Output of a DFT surrogate (not calculations)

With ML-DD-r2SCANH with spin-orbit coupling, we obtain for tetragonal ThNa$_{2}$F$_{6}$ (space group P4$_{2}$/mnm) a predicted band gap E$_{g}$ of 11.26 eV.